## Sn(100) coating on Ti2N(101) (anti-rutile structure)
ML-r²SCAN+rVV10 results
remark: this method failed a lab check
work of separation (WoS): 2.40 J m-2